Cu2KH3Se2O10 in C2/m by ML-r2SCAN → effective mass of a hole (m*h) 7.0 m0
ScLa3S6 in R-3 by ML-r2SCAN+rVV10 → effective mass of a hole (m*h) 2.27 m0
C5H3CdN5O2 in P21/c by ML-r2SCAN+rVV10 → effective mass of a hole (m*h) 7.3 m0
ZrSrN2 in P4/nmm by ML-r2SCAN → effective mass of a hole (m*h) 0.71 m0
C13H9N5O5Zn in C2/c by ML-r2SCAN+rVV10 → effective mass of a hole (m*h) 9.6 m0
Sm2(C4O4)3·4H2O in P21/c by ML-r2SCAN+rVV10 → effective mass of a hole (m*h) 6.3 m0
Al4GaAgTe8 in C2 by ML-r2SCAN+rVV10 → effective mass of a hole (m*h) 0.71 m0
Cu3(SeO3)2N2 in P-1 by ML-r2SCAN → effective mass of a hole (m*h) 7.1 m0
Tl5HCl4 in R-3m by ML-r2SCAN+rVV10 → effective mass of a hole (m*h) 0.55 m0
CaCdTe2 in Pna21 by ML-r2SCAN+rVV10 → effective mass of a hole (m*h) 1.64 m0
CsAlH4 in Pnma by ML-r2SCAN → effective mass of a hole (m*h) 3.9 m0
Ir2Na2K4Br3F9 in Immm by ML-r2SCAN+rVV10 → effective mass of a hole (m*h) 6.4 m0
Ti2YRbO6 in C2/c by ML-r2SCAN → effective mass of a hole (m*h) 4.2 m0
PbTi3O7 in I-4m2 by ML-r2SCAN → effective mass of a hole (m*h) 1.36 m0
ZnMgSi3O8 in P-1 by ML-r2SCAN → effective mass of a hole (m*h) 8.2 m0
FrNaPo in P-3 by ML-r2SCAN, averaged at 300 K, over all directions → mean hole effective mass mh* 2.31 m0
Ga3Cs3Te3Se2S in P-1 by ML-r2SCAN → effective mass of a hole (m*h) 2.11 m0
Fe5AgS8 in C2 by ML-r2SCAN → effective mass of a hole (m*h) 2.06 m0
Na2YCl5 in Cmcm by ML-r2SCAN+rVV10 → effective mass of a hole (m*h) 2.69 m0
GaBiO3 in Amm2 by ML-r2SCAN → effective mass of a hole (m*h) 1.27 m0
SbO5P in P4/n by ML-r2SCAN → effective mass of a hole (m*h) 4.2 m0
ZnCaSb2As2F16 in P-1 by ML-r2SCAN+rVV10 → effective mass of a hole (m*h) 7.2 m0
MnNa4O4 in P-1 by ML-r2SCAN+U → effective mass of a hole (m*h) 11.0 m0
HgCa3SbI5 in C2/m by ML-r2SCAN+rVV10 → effective mass of a hole (m*h) 0.77 m0
Al4In3GaSe8 in I41/a by ML-r2SCAN → effective mass of a hole (m*h) 0.80 m0
MoY2Te3O12 in Pnma by ML-r2SCAN+rVV10 → effective mass of a hole (m*h) 3.14 m0
MoFrHAs2O9 in P21/c by ML-r2SCAN → effective mass of a hole (m*h) 12.2 m0
K2InHCl6 in Cm by ML-r2SCAN+rVV10 → effective mass of a hole (m*h) 4.1 m0
ScMg2PN4 in Pmn21 by ML-r2SCAN → effective mass of a hole (m*h) 1.80 m0
UHCl2 in P63/mmc by ML-r2SCAN+rVV10 → effective mass of a hole (m*h) 21.8 m0
Nb2CaO4 in Cm by ML-r2SCAN → effective mass of a hole (m*h) 0.74 m0
LaSbF8 in P21/m by ML-r2SCAN → effective mass of a hole (m*h) 16.0 m0